Estimates, from a fitted model

For each compound: ML-estimated ion-clamped dielectric constant; ML-estimated mean atomic volume [Å³]
SnGe2S6 (R3): 5.3 25
Te6F2O11 (Cmcm, orthorhombic): 4.6 15.1
MnCoNd2O6 (P21/c, monoclinic): 5.6 11.5
Sb2VO4 (C2/c, monoclinic): 4.8 14.9
Pb0.74Sn0.26Te: 37 33
F13Ga2InMn2: 2.1 13.1
Er3Si2Cl5O6 (C2/m, monoclinic): 3.1 18.3
Cr7Zr3AsO28: 4.2 15.1
Co2FeS4: 15 15.2
NdAlS3: 7.0 20
La2Cl5: 4.2 27
NbTmO4 (P2/c, monoclinic): 4.6 12.0
Ag2ZnN2O7: 3.3 12.5
TbScSe3: 8 24
Rb3BiBr6: 3.3 39
Sn6Rb2O13: 3.5 14.3
Sr3GeCl2O4: 3.0 18.7
Ca4As6O19: 3.2 11.7
Y2GePb3O11: 4.9 13.0
NbCuS6 (Cc): 6.8 22
K3Ce2F9: 2.1 16.4
FeZrO3 (R-3): 4.5 11.5